## NiAl2SiO3N2 (space group P-1)
ML-r2SCAN results
isotopically pure average lattice thermal conductivity at 300 K (r2SCAN, BTE): 22 W/(m K)

## EuSeS3 (space group P2_1/c), at 300 K
ML-r2SCAN results
isotopically pure lattice thermal conductivity: 0.9 W/(m K)

## NiF2 (space group I41/amd), at 300 K
ML-r2SCAN results
isotopically pure lattice thermal conductivity: 16 W/(m K)

## Nd2CuO4 (space group I4/mmm), at 300 K
ML-r2SCAN results
isotopically pure lattice thermal conductivity: 8 W/(m K)

## sodium chromium tungsten oxide NaCrW2O8 (space group C2/c), at 300 K
ML-r²SCAN+U results
isotopically pure lattice thermal conductivity: 4 W/(m K)

## rubidium platinum oxide Rb2PtO2 (space group I4/mmm)
ML-r2SCAN results
isotopically pure average lattice thermal conductivity at 300 K (r2SCAN, BTE): 2.6 W/(m K)

## NiGe2Br6 (space group P2_1/c), at 300 K
ML-r²SCAN+U results
isotopically pure lattice thermal conductivity: 0.7 W/(m K)

## silver tetracyanoaurate(III) (space group P2/c)
ML-r2SCAN results
isotopically pure average lattice thermal conductivity at 300 K (r2SCAN, BTE): 0.9 W/(m K)

## ruthenium(IV) sulfide (space group Pnnm), at 300 K
ML-r²SCAN+rVV10 results
isotopically pure lattice thermal conductivity: 45 W/(m K)

## InLuO3 (space group P63cm)
ML-r2SCAN results
isotopically pure average lattice thermal conductivity at 300 K (r2SCAN, BTE): 10 W/(m K)

## Ca3(BO3)P (space group P6_3/mmc), at 300 K
ML-r2SCAN results
isotopically pure lattice thermal conductivity: 3 W/(m K)

## thallium bismuth oxide TlBiO3 (space group R3c), temperature: 300
ML-r2SCAN results
isotopically pure average lattice thermal conductivity at 300 K (r2SCAN, BTE): 2.6 W/(m K)

## barium magnesium antimonide Ba2MgSb2 (space group Ibam), at 300 K
ML-r²SCAN+rVV10 results
isotopically pure lattice thermal conductivity: 1.6 W/(m K)

## sodium titanium silver bromide NaTi4Ag3Br12 (space group P3m1), at 300 K
ML-r²SCAN+U+rVV10 results
isotopically pure lattice thermal conductivity: 0.6 W/(m K)

## cadmium chromium nitride Cd3CrN4 (space group Pmn2_1), at 300 K
ML-r2SCAN results
isotopically pure lattice thermal conductivity: 9 W/(m K)

## cesium gadolinium zinc oxide CsGdZnO3 (space group Cmcm), at 300 K
ML-r²SCAN+rVV10 results
isotopically pure lattice thermal conductivity: 4 W/(m K)

## calcium lanthanum vanadium oxide CaLa2VO6 (space group R-3)
ML-r2SCAN results
isotopically pure average lattice thermal conductivity at 300 K (r2SCAN, BTE): 1.8 W/(m K)

## NiTe2O5 (space group Pnma), at 300 K
ML-r2SCAN results
isotopically pure lattice thermal conductivity: 2.1 W/(m K)

## Mg3Sn3S4O19 (space group Pnma)
ML-r2SCAN results
isotopically pure average lattice thermal conductivity at 300 K (r2SCAN, BTE): 1.1 W/(m K)

## K4V3In4H24Ru (space group P312), at 300 K
ML-r2SCAN results
isotopically pure lattice thermal conductivity: 1.4 W/(m K)

## calcium copper arsenide CaCuAs (space group P6_3/mmc), at 300 K
ML-r2SCAN results
isotopically pure lattice thermal conductivity: 5 W/(m K)

## Zn19Hg11Se30 (space group Pm), at 300 K
ML-r²SCAN+rVV10 results
isotopically pure lattice thermal conductivity: 0.8 W/(m K)

## sodium metatantalate (space group R3c), at 300 K
ML-r2SCAN results
isotopically pure lattice thermal conductivity: 5 W/(m K)

## lanthanum aluminum tantalum oxide La6Al11TaO28 (space group C2), at 300 K
ML-r2SCAN results
isotopically pure lattice thermal conductivity: 2.2 W/(m K)

## Al2SiTe (space group I-42d), temperature: 300
ML-r²SCAN+rVV10 results
isotopically pure average lattice thermal conductivity at 300 K (r2SCAN, BTE): 18 W/(m K)

## manganese diselenide (space group P2_1/c), at 300 K
ML-r²SCAN+rVV10 results
isotopically pure lattice thermal conductivity: 7 W/(m K)

## La2Cd2AsPO2 (space group P4mm), at 300 K
ML-r2SCAN results
isotopically pure lattice thermal conductivity: 4 W/(m K)

## Cd5O(PO4)3 (space group P63/m), at 300 K
ML-r2SCAN results
isotopically pure lattice thermal conductivity: 1.2 W/(m K)

## Si2Ni4Sn2Sb2As3P3 (space group R-3)
ML-r²SCAN+rVV10 results
isotopically pure average lattice thermal conductivity at 300 K (r2SCAN, BTE): 7 W/(m K)

## barium actinium sulfide Ba2Ac2S5 (space group Cmce), at 300 K
ML-r²SCAN+rVV10 results
isotopically pure lattice thermal conductivity: 1.6 W/(m K)

## cadmium indium telluride (space group I-4), at 300 K
ML-r²SCAN+rVV10 results
isotopically pure lattice thermal conductivity: 2.7 W/(m K)

## MgAlInTeAs2 (space group P-1), temperature: 300
ML-r²SCAN+rVV10 results
isotopically pure average lattice thermal conductivity at 300 K (r2SCAN, BTE): 6 W/(m K)